Rough figures, taken from calculations and perturbed at random.

If you need the partitioning energy (bulk InAs minus bulk GaSb) for an interstitial copper atom at the interface of InAs grown on (001)-oriented GaSb (2D concentration of 1.33×10¹⁴ atoms per cm²), approximate HSE06 gives about -0.13 eV.
[approximate r2SCAN] The dopant energy difference (Si₀.₅Ge₀.₅ interior minus Ge interior) for Sn_Ge or Sn_Si at the Si₀.₅Ge₀.₅/Ge(001) heterointerface (2D concentration of 1.55×10¹⁴ atoms per cm²) (remark: the alloy is an ordered stand-in) is about 0.05 eV.
The approximate r2SCAN value of the dopant energy difference (GaP interior minus Si interior) for the H interstitial at the interface between GaP and the Si(001) substrate (2D concentration of 1.69×10¹⁴ atoms per cm²) is about 0.40 eV.
Entry for silicon substituted for gallium or indium at the interface between In₀.₅Ga₀.₅P and the GaAs(001) substrate (2D concentration of 1.56×10¹⁴ atoms per cm²): approximate r2SCAN partitioning energy (bulk In₀.₅Ga₀.₅P minus bulk GaAs) = -0.28 eV.
Approximate HSE06 puts the energy to move the impurity from the Si₀.₇₅Ge₀.₂₅ interior to the silicon interior for O as an interstitial at the interface of Si on Si0.75Ge0.25(001) (1.66×10¹⁴ per cm²) (remark: the alloy is an ordered stand-in; a nearly equal site gives another shift) at about 0.03 eV.
